Estimates, from a fitted model

# ML-estimated bulk modulus [GPa]
Ba0.6Sr1.4Ce0.018HoNbO6.036 | 139
Sn(Mo3Se4)2 | 59
DySeF [P4/nmm] | 91
BaTa2Fe6P4O22 | 101
titanium diarsenide [I4/mcm] | 124
Mg2MnH6 | 66
Bi2SeBr | 35.8
Zn2FeH6 | 73